Calculated results with some random noise added

[approximate HSE06] c-Si, nearest-neighbour configuration of a single As atom replacing Si and the S-on-Si substitution: thermodynamic +1/0 level above the valence band = 1.24 eV